Output of a DFT surrogate for known or invented materials (not first-principles results)

We ran ML-r2SCAN+rVV10 with HSE06 band edges on trigonal Ge₂As₂Te₅(0001) on a rhombohedral InSe(0001) substrate and found that its band offset VBM(Ge₂As₂Te₅) − VBM(InSe) is 0.89 eV.
We ran ML-r2SCAN+rVV10 with HSE06 band edges on Nb(110) on MgO(110) (rock salt structure) and found that its n-SBH is 2.41 eV.
When Ge₂₉Se₅₄Te₁₇ glass is calculated with ML-r2SCAN meta-GGA (remark: a learned potential made the glass), the low-frequency dielectric constant is 10.5.
We ran ML-DFT (PBEsol) on a (001) slab of yttrium gallium copper germanide Y₂GaCu₁₄Ge₄ (space group P-1, no. 2) and found that its γ_surf is 1.22 J/m2.
We ran ML-r2SCAN with HSE06 band edges on OsO₂/InGaP₂(110) (remark: this method failed a lab check) and found that its n-SBH is 0.80 eV.
We ran ML-r2SCAN with HSE06 band edges on zinc-site indium in magnesium zinc oxide Mg₃ZnO₄ (space group Cm, no. 8) (at the chemical potential limit most favorable to the defect) (remark: further charges may be stable) and found that its defect formation energy E^f for a mid-gap Fermi level is -0.22 eV.
When B₇H₈N₂Se (space group P2₁/c, no. 14) is calculated with ML-r2SCAN+rVV10, the electron band mass is 3.6 m_e.
We ran ML-r2SCAN meta-GGA on Na2HgSiSe4 (space group Pmn21) and found that its static dielectric constant is 10.5.
We ran ML-r2SCAN+rVV10 with HSE06 band edges on cubic SrO(100) on a fluorite-type HgF₂(110) substrate and found that its band offset VBM(SrO) − VBM(HgF₂) is 1.52 eV.
We ran ML-r2SCAN+rVV10 on the tetragonal TaO₂(100)/orthorhombic BaSiO₃(001) interface (remark: this method failed a lab check) and found that its work of separation is 1.05 J/m2.
When Cu₂TeS₃ (space group Cc, no. 9) is calculated with ML-r2SCAN+rVV10, the rigidity modulus is 23.1 GPa.
We ran ML-r2SCAN meta-GGA on Si₀.₃₇C₀.₃₂H₀.₂₁N₀.₁ glass (ρ = 2.168 g/cm³) (remark: a learned potential made the glass) and found that its low-frequency dielectric constant is 7.7.
We ran ML-r2SCAN meta-GGA on the lithium mercury hafnium oxide Li₂HgHfO₄ (space group P-4m2, no. 115) and found that its compression modulus is 103 GPa.
We ran ML-r2SCAN meta-GGA on Zn₁₇Al₂SrP₂S₁₈ (space group P-1, no. 2) (remark: without LO-TO splitting) and found that its top zone-centre optical mode is 476 cm-1.
We ran ML-r2SCAN meta-GGA on Zr6U9Ti2C16 (space group P-3m1) and found that its ρ(300 K) is 72 micro-ohm cm.
When Tl3SiTe3 (space group P-1) is calculated with ML-r2SCAN meta-GGA, the formation energy is -0.30 eV per atom.